Properties predicted by machine learning for known or invented materials (not calculations)

According to ML-r2SCAN+rVV10, C6H5N2TlO6 (space group C2) has an electron density of states mass of 6.4 m_e.